Estimates for ideal, clean interfaces

According to surrogate r2SCAN+rVV10, SrSn$_{2}$As$_{2}$(0001) with a BaAg$_{5}$(0001) overlayer has a work per unit area to separate the interface into two free surfaces of 0.93 J/m2.
According to surrogate r2SCAN+rVV10, cubic AlAs(111)A on a tetragonal K2PtCl4(100) substrate has a work per unit area to separate the interface into two free surfaces of 0.3 J/m2.
At the surrogate r2SCAN+rVV10 level, TmAu(111) with a Zr(0001) overlayer shows a work per unit area to separate the interface into two free surfaces of 2.78 J/m2.
According to surrogate r2SCAN+rVV10, P-3m1 Ta2C(01-11) on Pnma LaCrO3(100) (remark: this method failed a lab check: work of separation) has a work per unit area to separate the interface into two free surfaces of 2.8 J/m2.
According to surrogate r2SCAN+rVV10, BaCeO$_{3}$(010) with a RbN$_{3}$(001) overlayer has a work per unit area to separate the interface into two free surfaces of 0.76 J/m2.
According to surrogate r2SCAN+rVV10, CuMnAs(100) with a Pt(111) overlayer has a work per unit area to separate the interface into two free surfaces of 3.83 J/m2.
According to surrogate r2SCAN+rVV10, LiRhO$_{2}$(0001) with a PtSb(10-11) overlayer (remark: this method failed a lab check: work of separation) has a work per unit area to separate the interface into two free surfaces of 0.86 J/m2.
At the surrogate r2SCAN+rVV10 level, rhombohedral BaTiO$_{3}$(11-20) with a PbS(110) overlayer shows a work per unit area to separate the interface into two free surfaces of 0.93 J/m2.
According to surrogate r2SCAN+rVV10, Pm-3m TmIn3(110) on Pbcn V2C(010) has a work per unit area to separate the interface into two free surfaces of 3.02 J/m2.
According to surrogate r2SCAN+rVV10, Fe(110) with a Mo$_{3}$Ge(111) overlayer has a work per unit area to separate the interface into two free surfaces of 4.48 J/m2.
According to surrogate r2SCAN+rVV10, Ba(110) on SiO2(110) (rutile structure) (remark: this method failed a lab check: a work of adhesion's change between two substrates) has a reversible work per unit area to separate the interface into two free surfaces of 1.19 J/m2.
At the surrogate r2SCAN+rVV10 level, Fm-3m Al(110) on F-43m TbNiSb(110) (remark: this method failed a lab check: work of separation) shows a work per unit area to separate the interface into two free surfaces of 1.81 J/m2.
According to surrogate r2SCAN+rVV10, Ti$_{2}$O(01-11) with a Pt$_{3}$Si(110) overlayer has a work per unit area to separate the interface into two free surfaces of 4.07 J/m2.
According to surrogate r2SCAN+rVV10, AgScSe$_{2}$(10-14) with a VIr$_{3}$(100) overlayer (remark: this method failed a lab check: work of separation) has a work per unit area to separate the interface into two free surfaces of 2.73 J/m2.
According to surrogate r2SCAN+rVV10, Pd$_{13}$Te$_{3}$(100) with a NiB(010) overlayer has a work per unit area to separate the interface into two free surfaces of 3.19 J/m2.
At the surrogate r2SCAN+rVV10 level, TlCl(100) with a MgAs$_{4}$(100) overlayer shows a work per unit area to separate the interface into two free surfaces of 0.31 J/m2.